{"compound": "Cr4Fe6Pt3Rh11Sm6", "space_group": "Cmmm, #65", "method": "ML-r2SCAN", "free-carrier plasma frequency [eV]": 2.42}
{"compound": "Cu2H2Rh5Si", "space_group": "P4/mbm, #127", "method": "ML-r2SCAN", "free-carrier plasma frequency [eV]": 4.45}
{"compound": "Ag9Bi2Ca", "space_group": "R-3m, #166", "method": "ML-r2SCAN", "free-carrier plasma frequency [eV]": 4.13}
{"compound": "GaPtScZr", "space_group": "F-43m, #216", "method": "ML-r2SCAN", "free-carrier plasma frequency [eV]": 3.60}
{"compound": "Sc8CAs3Te4", "space_group": "R-3m", "method": "ML-r2SCAN", "free-carrier plasma frequency [eV]": 3.03}
{"compound": "Al3ScSe4", "space_group": "Cmmm", "method": "ML-r2SCAN", "free-carrier plasma frequency [eV]": 3.59}
{"compound": "Ir2NZr4", "space_group": "Fd-3m, #227", "method": "ML-r2SCAN", "free-carrier plasma frequency [eV]": 1.87}
{"compound": "AmBi4Ca4Sn2", "space_group": "P-6m2, #187", "method": "ML-r2SCAN", "free-carrier plasma frequency [eV]": 2.19}
{"compound": "Si3ThTi", "space_group": "Fmm2, #42", "method": "ML-r2SCAN", "plasma energy ħω_p (r2SCAN) [eV]": 2.70}
{"compound": "Ba6Ir2Au", "space_group": "P-31m", "method": "ML-r2SCAN", "free-carrier plasma frequency [eV]": 2.17}
{"compound": "AlIr4Mn3", "space_group": "P4/mmm, #123", "method": "ML-r2SCAN", "free-carrier plasma frequency [eV]": 3.77}
{"compound": "B8Fe2Ir18Ti9", "space_group": "P4/mbm, #127", "method": "ML-r2SCAN", "free-carrier plasma frequency [eV]": 2.38}
{"compound": "MgRhSn4", "space_group": "I4/mcm, #140", "method": "ML-r2SCAN", "free-carrier plasma frequency [eV]": 4.11}
{"compound": "AlLa8Mg2", "space_group": "C2/m, #12", "method": "ML-r2SCAN", "free-carrier plasma frequency [eV]": 2.27}
{"compound": "B6Ba3Cu2Ti24Y", "space_group": "P6/mmm, #191", "method": "ML-r2SCAN", "free-carrier plasma frequency [eV]": 1.86}
{"compound": "Ir4NiV", "space_group": "C2/m, #12", "method": "ML-r2SCAN", "free-carrier plasma frequency [eV]": 4.65}
{"compound": "AgAs4Cu3Sr2", "space_group": "P-4m2, #115", "method": "ML-r2SCAN", "free-carrier plasma frequency [eV]": 4.39}
{"compound": "Cu4Gd2PtSn2", "space_group": "P-4m2, #115", "method": "ML-r2SCAN", "free-carrier plasma frequency [eV]": 3.79}
{"compound": "Ni3ReSi4", "space_group": "Im-3m, #229", "method": "ML-r2SCAN", "plasma energy ħω_p (r2SCAN) [eV]": 4.30}
{"compound": "Al7Ca4SrZn3", "space_group": "P-3m1, #164", "method": "ML-r2SCAN", "free-carrier plasma frequency [eV]": 3.27}
{"compound": "YCoGe2", "space_group": "Cmcm", "method": "ML-r2SCAN", "free-carrier plasma frequency [eV]": 4.49}
{"compound": "RhTi2Zn", "space_group": "Fm-3m, #225", "method": "ML-r2SCAN", "free-carrier plasma frequency [eV]": 3.77}
{"compound": "Nb3O6Ru", "space_group": "R-3, #148", "method": "ML-r2SCAN", "free-carrier plasma frequency [eV]": 1.32}
{"compound": "Ni2Sc5Si", "space_group": "P31m, #157", "method": "ML-r2SCAN", "free-carrier plasma frequency [eV]": 1.79}